Predictions of a model fitted to DFT for known or invented materials:

ML-r²SCAN run on largely disordered AuTl on amorphous ZrO2 (remark: a learned potential made the glass) finished: work of adhesion Wad for rigid separation = 0.34 J m-2
ML-r²SCAN run on Ni-Hf-P metallic glass (11 at.% Hf and 7 at.% P, balance Ni) (remark: a learned potential made the glass; the modulus is about 15% above a fully relaxed glass's) finished: tensile modulus = 124 GPa
ML-r²SCAN run on CaMn2O4 (space group No. 88), (001) surface plane finished: γ_surf = 1.03 J m-2
ML-r²SCAN run on CaLaY2Ru (space group No. 123) finished: plasma energy = 2.87 eV
ML-r²SCAN run on ThFeAsC (space group No. 129) (remark: without LO-TO splitting) finished: highest-frequency Γ mode without LO–TO splitting = 688 1/cm
ML-r2SCAN+rVV10 run on trigonal Ho2O2Se(01-11)/trigonal SiO2(01-11) (remark: this method failed a lab check) finished: work of separation W_sep = 1.77 J m-2
ML-r2SCAN+rVV10 run on amorphous Cr75Zr14Ti11 oxide (remark: a learned potential made the glass) finished: volumetric mass density = 4.15 g/cm³
ML-r2SCAN+rVV10 run on a-Al-Zn-O (cation ratio Al:Zn = 87:13) (remark: a learned potential made the glass) finished: volumetric mass density = 3.40 g/cm³